# Surrogate-model predictions for known or invented materials (not first-principles results)

Compound & Space group & Case & Theory & Remark & Result \\
\hline
Cr-Sn compound CrSn$_{4}$ & C2/c, monoclinic & Cr and Sn on each other's sites, charge: 0 & ML-r²SCAN & - & energy to exchange two nearby atoms 1.7 eV \\
La$_{2}$HPO$_{2}$ & Cmcm, orthorhombic & - & ML-r²SCAN & - & electronic permittivity by r2SCAN 6.5 \\
Ta$_{3}$Pt on top of amorphous SiO$_{2}$ & - & - & ML-r²SCAN & a learned potential made the glass; this method failed a lab check & effective work function 4.1 eV \\
antiperovskite Sr$_{3}$GeO & Pnma, orthorhombic & Li substitutional on Sr & ML-r2SCAN+rVV10 with HSE06 band edges & further charges may be stable & transition level above valence band (0/-1) 0.0 eV \\
(Hf$_{0.4}$Zr$_{0.34}$Si$_{0.26}$)O$_{2}$ glass & - & - & ML-r²SCAN & a learned potential made the glass & static dielectric constant 15 \\
magnesium copper rhodium oxide (MgCu$_{2}$RhO$_{6}$) & Cmmm, orthorhombic & - & ML-r²SCAN & - & formation energy -1.1 eV per atom \\
VZn$_{4}$MoPd$_{3}$Au$_{2}$ & Cm, monoclinic & - & ML-r²SCAN & - & bulk modulus 155 GPa \\
orthorhombic Pb$_{3}$O$_{4}$(100) with a tetragonal ZrSiSe(001) overlayer & - & - & ML-r2SCAN+rVV10 with HSE06 band edges & this method failed a lab check & electron barrier -0.1 eV \\
hexagonal CdS(0001)B covered by tetragonal Ni$_{2}$B(110), fit 2 & - & - & ML-r2SCAN+rVV10 & this method failed a lab check & work of separation 2.3 J/m² \\
cesium tetratitanate(2 0 -3) slab & C2/m, monoclinic & - & ML-r²SCAN & - & surface energy 0.5 J/m² \\
Ir-Al compound Ir$_{5}$Al & Cmmm, orthorhombic & (1 1 0) slab & ML-r²SCAN & - & work function 4.9 eV \\
yttrium gallium telluride (YGaTe$_{3}$) & C2/m, monoclinic & - & ML-r2SCAN+rVV10 & - & predicted band gap 0.6 eV \\
Sc3HfO & P4/mmm & - & ML-r²SCAN & - & plasma frequency 2.5 eV \\
I41md NbP(101) on Pnma CaSnO3(001) & - & - & ML-r2SCAN+rVV10 & this method failed a lab check & work of separation 2.7 J/m² \\
platinum & - & dilute Ag solute & ML-r²SCAN & - & heat of solution from its element 0.1 eV \\
2L-Nb$_{2}$MoS$_{6}$ & - & - & ML-r2SCAN+rVV10 & this method failed a lab check & work of separation 0.37 J/m² \\
amorphous Te52Ni28Ca20 oxide & - & - & ML-r²SCAN & a learned potential made the glass & static dielectric constant 15 \\
SiGe (3.125% Ge)/GeSn (6.25% Sn) heterostructure, coherently strained to (001)-oriented Ge & - & - & ML-HSE06 + spin-orbit coupling & this method failed a lab check & hole barrier from the first layer into the second -0.6 eV \\
Ba2MgBiAs & Cmc21 & - & ML-r2SCAN+rVV10 & - & formation energy -1.1 eV per atom \\
amorphous Ge6Te53Se41 & - & - & ML-r2SCAN with HSE06's shift & a learned potential made the glass; this method failed a lab check & predicted Tauc gap 0.7 eV \\
CuAu(101) on MoO2(010) (tugarinovite structure) & - & - & ML-r2SCAN+rVV10 & this method failed a lab check & work of separation 0.8 J/m² \\
Fe$_{2}$SeC & P6$_{3}$/mmc, hexagonal & - & ML-PBEsol + spin-orbit coupling & - & phonon-limited resistivity at 300 K 77 μΩ cm \\
amorphous Si75Sc13Co12 oxynitride with 45% N & - & - & ML-r2SCAN+rVV10 & a learned potential made the glass & formation energy -2.1 eV/atom \\
Ca$_{2}$ZnGe$_{2}$O$_{7}$ & P-42$_{1}$m, tetragonal & at a temperature of 300 K & ML-r²SCAN & - & isotopically pure lattice thermal conductivity 1.2 W/(m K) \\